Surrogate-model predictions

Q: What does ML-estimated HSE give for a Te–Si defect pair (Te_O–Si_Al) in α-aluminum oxide (remark: shallow levels aren't counted)?
A: The (-1/-2) CTL below the CBM is 0.43 eV.

Task: estimate the surrogate HSE result for a N–N defect pair (N_O–N_O) in m-hafnia (remark: shallow levels aren't counted).
Answer: (+3/+2) CTL above the VBM 2.03 eV

Task: estimate the ML-r²SCAN result for W migration by the interstitial mechanism in ZrO2 (space group P21/c) (monoclinic, charge 0).
Answer: migration barrier 2.96 eV

Q: What does estimated HSE give for a Ti–P defect pair (Ti_C–P_C) in diamond (carbon) (remark: shallow levels aren't counted)?
A: The (+2/+1) CTL above the VBM is 0.14 eV.

Q: What does estimated HSE give for diffusion of the Fe_Zn-V_Zn complex in wurtzite zinc oxide (q = -2)?
A: The migration barrier is 1.1 eV.

Task: estimate the ML-HSE result for a Zr–Sr defect pair (Zr_Hf–Sr_Hf) in HfZrO4 (HZO) (space group Pc) (an ordered alloy).
Answer: E_bind (neutral pair from neutral constituents, energy released on pairing) 0.09 eV

Task: estimate the ML-predicted HSE result for interstitial Mn diffusion in wurtzite aluminum nitride (q = +2).
Answer: migration barrier 2.08 eV

Task: estimate the surrogate HSE result for a Sc–Fe defect pair (Sc_Ti–Fe_Ti) in anatase titanium dioxide.
Answer: E_bind ((Fe_Ti-Sc_Ti) (q = -2) formed from Fe_Ti (q = -1) + Sc_Ti (q = -1), energy released on pairing) -0.09 eV

Q: What does surrogate HSE give for Ge on Si's site next to interstitial Mn in diamond cubic Si (space group Fd-3m) (remark: shallow levels aren't counted)?
A: The (+2/+1) CTL above the VBM is 0.34 eV.

Q: What does estimated HSE give for a Be–As defect pair (Be_i–As_C) in 3C-silicon carbide?
A: The E_bind ((As_C-Be_i) (q = +3) formed from As_C (q = +1) + Be_i (q = +2), energy released on pairing) is -0.83 eV.

Task: estimate the ML-predicted r²SCAN result for Ta migration by the interstitial mechanism in WSe2 (space group P63/mmc) (bulk 2H, charge +1).
Answer: migration barrier 1.72 eV

Q: What does ML-estimated HSE give for a Mo–C defect pair (Mo_Zn–C_Zn) in sphalerite zinc selenide?
A: The E_bind ((C_Zn-Mo_Zn) (q = +2) formed from C_Zn (q = +2) + Mo_Zn (q = 0), energy released on pairing) is 0.4 eV.

Task: estimate the estimated HSE result for Br on O's site next to Sn on Si's site in α-quartz SiO2 (space group P3221).
Answer: E_bind (Fermi energy at the conduction band edge, energy released on pairing) 0.25 eV

Task: estimate the surrogate r²SCAN result for Sn migration by the interstitial mechanism in InGaAs2 (space group P-4m2) (ordered zinc-blende, charge +4).
Answer: migration barrier 1.5 eV

Task: estimate the surrogate HSE result for Fe on Ga's site next to Y on Ga's site in wurtzite GaN (space group P63mc) (remark: shallow levels aren't counted).
Answer: (0/-1) CTL below the CBM 0.5 eV

Q: What does ML-r²SCAN give for interstitial Mn diffusion in zinc-blende gallium antimonide (q = +1)?
A: The migration barrier is 0.38 eV.

Task: estimate the ML-estimated HSE result for an O–Li defect pair (O_Ga–Li_Ga) in beta-gallium(III) oxide (space group C2/m).
Answer: E_bind ((Li_Ga-O_Ga) (q = -2) formed from Li_Ga (q = -2) + O_Ga (q = 0), energy released on pairing) 0.81 eV